{"compound": "intermetallic Th6AlCd6Co", "space_group": "P-31m, trigonal", "method": "ML-r²SCAN", "predicted band gap with SOC [eV]": 0.00}
{"compound": "intermetallic Zn15Sn", "space_group": "P-6m2, hexagonal", "method": "ML-r²SCAN", "predicted band gap with SOC [eV]": 0.00}
{"compound": "Tl2PtO4 (thallium platinum oxide)", "space_group": "P21/m, monoclinic", "method": "ML-r2SCAN+U", "predicted band gap with SOC [eV]": 0.13}
{"compound": "intermetallic Co2GaPb", "space_group": "Fm-3m, cubic", "method": "ML-r²SCAN", "predicted band gap with SOC [eV]": 0.00}
{"compound": "Li4Pr3YCl16", "space_group": "P-1", "method": "ML-HSE", "remark": "4f levels left out", "predicted band gap with SOC [eV]": 5.79}
{"compound": "intermetallic CsAgMgSc", "space_group": "Amm2, orthorhombic", "method": "ML-r²SCAN", "predicted band gap with SOC [eV]": 0.01}
{"compound": "Hg2Ni3SbO8", "space_group": "R-3m, rhombohedral", "method": "ML-r2SCAN+U", "predicted band gap with SOC [eV]": 0.01}
{"compound": "intermetallic CeNi6Zn6", "space_group": "Immm, orthorhombic", "method": "ML-r²SCAN", "predicted band gap with SOC [eV]": 0.00}